Estimated by a model fitted to DFT

Q: What does ML-predicted r2SCAN give for N(Si) diffusing via V(Si) in the +2 charge state in SiC (space group P63mc) (4H)?
A: The long-range migration barrier is 6.32 eV.

Q: What does ML-estimated HSE06 give for Sb(i), q = -1 in zinc-blende BAs?
A: The energy barrier for diffusion (excluding formation) is 1.52 eV.

Task: estimate the ML-r2SCAN result for S on the Se site paired with a Se vacancy in the 0 charge state in ZnSe (space group F-43m) (zinc-blende).
Answer: kinetic barrier to long-range diffusion 2.25 eV

Q: What does surrogate HSE06 give for Nb on Zr's site next to Se on O's site in monoclinic ZrO2 (remark: shallow levels aren't counted)?
A: The distance of the +3/+1 level below the conduction band is 3.75 eV.

Task: estimate the ML-predicted HSE06 result for Zr substituting for B in the first coordination shell of the Fe-on-B substitution in h-BN (space group P63/mmc).
Answer: pair binding energy at total charge +1 0.56 eV

Task: estimate the surrogate HSE06 result for a complex of W substituting for Al and a Zn_Al substitution in α-Al2O3 (space group R-3c).
Answer: energy lowering upon pairing, W_Al(-2) + Zn_Al(-1) → W_Al–Zn_Al(-3) -0.67 eV

Task: estimate the ML-HSE06 result for the B_Zn-N_i complex in wurtzite ZnO.
Answer: binding energy (positive if they attract) (between neutral defects) 2.43 eV

Task: estimate the surrogate HSE06 result for a complex of P at an O site and W substituting for Hf in ferroelectric orthorhombic HfO2.
Answer: binding energy for P_O(+3) + W_Hf(+2) → P_O–W_Hf(+5) -0.11 eV